ML estimates for possibly hypothetical materials (not simulated directly).

Calculations on I41md NbP(001) on Fm-3m KCl(100) with ML-r²SCAN+rVV10 with HSE06 band edges (remark: this method failed a lab check) yield an electron barrier of 0.89 eV.
With ML-RPBE, we obtain for a (021)-oriented Sr2Ru4In3 surface in No. 64 an adsorption energy of N by RPBE of -0.57 eV.
With ML-r²SCAN+D3, we obtain for glassy Si10As50Te40 (at.%) (remark: a learned potential made the glass) an estimated gap without tail states of 1.16 eV.
Calculations on Gd2Pt in I4/mcm with ML-r2SCAN yield a shear modulus of 19.6 GPa.
Calculations on melt-quenched amorphous Co73Fe19Hf8 with ML-r2SCAN (remark: a learned potential made the glass; the modulus is about 15% above a fully relaxed glass's) yield a Young's modulus of 155 GPa.
With ML-r²SCAN+rVV10, we obtain for Fd-3m PrPt2(110) on Fm-3m Cu(111), fit 2 (remark: this method failed a lab check) a work of separation of 2.88 J/m².
With ML-r²SCAN+rVV10, we obtain for CdCu2TeO in No. 6 a bulk modulus of 66 GPa.
With ML-r²SCAN+rVV10, we obtain for glassy Al0.5Li0.26B0.13Si0.11O0.759N0.357 (remark: a learned potential made the glass) a density of 2.69 g/cm³.
With ML-r²SCAN+rVV10 with HSE06 band edges, we obtain for a hydrogen interstitial defect in olivine-type Ca2SiSe4 (in the growth limit that most favours this defect) (remark: further charges may be stable) a formation energy with Fermi level in mid gap of 1.74 eV.
With ML-r2SCAN, we obtain for Fe3RuAl4 in I4/mmm a bulk modulus of 147 GPa.
With ML-r2SCAN, we obtain for a (010)-oriented CaIr2B2 surface in No. 70 a work function of 4.45 eV.
Calculations on lithium at the magnesium position in MgSiO3 in No. 15 with ML-r²SCAN with HSE06 band edges (remark: further charges may be stable) yield a transition level above valence band (0/-1) of 1.89 eV.
With an ML model of a learned potential, we obtain for glassy Al0.55Si0.31Sr0.14O0.877N0.472 a density of 3.16 g/cm³.
Calculations on In7Fe8Pt8RhO40 in No. 4 with ML-HSE06, on the structure from r²SCAN+U yield an electronic permittivity of 5.94.
With ML-r²SCAN+rVV10, we obtain for PrOBr in No. 129 (T = 300 K) an isotopically pure lattice thermal conductivity of 6.8 W/(m K).
Calculations on N on S's site in NaLaGa4S8 in Fddd with ML-r²SCAN with HSE06 band edges (remark: further charges may be stable) yield a transition level above valence band (0/-1) of 0.98 eV.